Surrogate-model predictions

[ML-predicted HSE06] zinc-blende InP, interstitially diffusing Bi in the +1 charge state: rate-limiting migration barrier = 1.08 eV
[ML-predicted r2SCAN] HfO2 (P21/c), Si migration by the interstitial mechanism, monoclinic, charge 0: migration barrier = 2.23 eV
[estimated HSE06] Y3Al5O12 (Ia-3d), interstitial sulfur diffusion, garnet, charge 0: diffusion barrier = 0.91 eV
[ML-predicted HSE06] wurtzite GaN (P63mc), C at a N site paired with Y substituting for Ga: binding energy for C_N(0) + Y_Ga(0) → C_N–Y_Ga(0) = 0.18 eV
[estimated HSE06] germanium, nearest-neighbor pair of interstitial hydrogen and a tellurium atom occupying a germanium site: binding energy for Te_Ge(+2) + H_i(-1) → Te_Ge–H_i(+1) = 1.3 eV
[ML-HSE06] rutile GeO2 (P42/mnm), interstitial K next to a Na atom at an interstitial site (remark: shallow levels aren't counted): ε(+2/0) above the valence band maximum = 3.73 eV
[ML-HSE06] crystalline InGaZnO4, with Ga and Zn ordered in rows, Be_Ga-Li_i pair (remark: shallow levels aren't counted): thermodynamic charge transition level (+1/0) from the valence band = 0.31 eV
[ML-estimated HSE06] baddeleyite (ZrO2), 1NN complex of a single B atom replacing Zr with substitutional Mg on the Zr site: complex binding energy for total charge -1 = 1.15 eV
[estimated HSE06] hafnon, HfSiO4, In_Hf-N_O complex: pair binding energy (In_Hf(-1) + N_O(-1) → In_Hf–N_O(-2)) = -0.42 eV
[surrogate HSE06] diamond cubic Si (Fd-3m), complex of In at a site normally held by Si and Ba at a site normally held by Si at nearest-neighbour separation: reaction energy gain for Ba_Si(+2) + In_Si(-1) → Ba_Si–In_Si(+1) = 1.73 eV
[estimated HSE06] bulk 2H-WS2, Re on W's site next to interstitial N: stabilization energy of the pair in Re_W(+1) + N_i(-1) → Re_W–N_i(0) = 0.97 eV
[ML-HSE06] monoclinic Ga2O3, nearest-neighbour pair of a single W atom replacing Ga and Li occupying one Ga site (remark: shallow levels aren't counted): (0/-1) level measured from the valence band maximum = 3.25 eV
[surrogate HSE06] α-quartz SiO2, interstitial C beside As in place of one Si atom: fixed-charge binding energy for As_Si(+1) + C_i(+2) → As_Si–C_i(+3) = -2.06 eV
[ML-predicted HSE06] zinc-blende SiGe (F-43m), Be_Ge substitution paired with Ga at a Si site, an ordered alloy (remark: shallow levels aren't counted): ε(-2/-3) above the valence band maximum = 0.54 eV
[estimated HSE06] anatase TiO2, 1NN complex of interstitial Na with one P atom in place of a host Ti atom (remark: shallow levels aren't counted): transition level for +2/0 relative to the VBM = 3.51 eV
[ML-estimated HSE06] 4H-SiC, complex of Te substituting for Si and an O atom at an interstitial site: pair binding energy at total charge +2 = 0.15 eV
[ML-predicted hybrid DFT (HSE06)] C (Fd-3m), interstitial F next to interstitial vanadium (V, which isn't a vacancy) (remark: shallow levels aren't counted): (0/−) thermodynamic transition level above the valence band edge = 4.62 eV
[ML-predicted HSE06] 2H-WSe2, nearest-neighbor pair of a Li_i interstitial and a Zn_W substitution: binding energy (positive if they attract) (Zn_W(-4) + Li_i(+1) → Zn_W–Li_i(-3)) = 1.65 eV
[ML-predicted r2SCAN] Si2N2O, W atom at an interstitial site with charge 0, orthorhombic: migration barrier = 1.01 eV
[ML-predicted HSE06] wurtzite BeO, complex of B at a Be site and Sc replacing a Be atom: equilibrium binding energy at the valence band's top = -0.51 eV
[estimated HSE06] fluorite CaF2, K_Ca substitutional defect and Ga at a site normally held by F side by side (remark: shallow levels aren't counted): transition level above valence band (+3/+1) = 3.82 eV
[ML-predicted HSE06] wurtzite AlN, As on N's site next to interstitial H (remark: shallow levels aren't counted): position of the +1/-1 level above the VBM = 3.37 eV
[ML-estimated HSE06] rhombohedral LaAlO3, first-neighbour pair formed by one I atom in place of a host O atom and one Sn atom in place of a host Al atom: pair binding energy (I_O(+1) + Sn_Al(0) + e⁻ → I_O–Sn_Al(0)) = 0.27 eV
[surrogate r2SCAN] CdTe (F-43m), vanadium migration by the interstitial mechanism, zinc-blende, charge +2: migration barrier = 0.97 eV
[ML-estimated HSE06] wurtzite ZnO (P63mc), In on Zn's site next to interstitial Cl: charge-conserving binding energy for In_Zn(+1) + Cl_i(+1) → In_Zn–Cl_i(+2) = -0.57 eV
[surrogate HSE06] HfZrO4 (Pc), C on Zr's site next to La on Hf's site, an ordered alloy (remark: shallow levels aren't counted): transition level above valence band (-1/-3) = 4.57 eV
[ML-HSE06] α-Al2O3, Br_O-Y_Al complex (remark: shallow levels aren't counted): +1/-1 ionization level above the VBM = 7.43 eV
[ML-estimated HSE06] hexagonal La2O3, P on La's site next to Zr on La's site: complex binding energy, P_La(-3) + Zr_La(0) → P_La–Zr_La(-3) = 0.78 eV
[surrogate r2SCAN] zinc-blende ZnSe, S substituting Se and migrating via a Se vacancy with charge 0: migration enthalpy = 2.18 eV
[ML-HSE06] zircon, ZrSiO4, one Sr atom in place of a host Si atom with Ni substituting for Zr as its nearest neighbour: charge-conserving binding energy for Ni_Zr(0) + Sr_Si(+2) → Ni_Zr–Sr_Si(+2) = 1.59 eV
[ML-predicted r2SCAN] AlAs (F-43m), vacancy-assisted F on As sites (with V_As) in the -1 charge state, zinc-blende: kinetic barrier to long-range diffusion = 2.61 eV
[ML-estimated HSE06] hexagonal BN, C replacing a B atom paired with a F_i interstitial (remark: shallow levels aren't counted): ε(0/-1) above the valence band maximum = 5.13 eV